Machine-learning estimates, not calculations

{"formula": "Pm-3m SrTl(111)/Pm-3m LaPd3(111) interface", "xc": "surrogate r2SCAN+rVV10", "ideal work of separation [J/m2]": 2.3}